# Properties predicted by machine learning for known or invented materials (not calculations)

La4N5 (C2/m), neutral N vacancy, N-rich | ML-r2SCAN | energy of formation: 0.00 eV
Mg6In11Sn21Rh8 (R-3m), neutral In vacancy, In-rich | ML-r2SCAN | energy of formation: 0.61 eV
GeMn₂S₄ (P4/mmm), neutral V_Ge, under germanium-rich conditions | ML-r2SCAN | energy of formation: 1.56 eV
Mn2Pt3Se8 (Pbam), neutral Se vacancy, Se-rich | ML-r2SCAN+rVV10 | energy of formation: 2.05 eV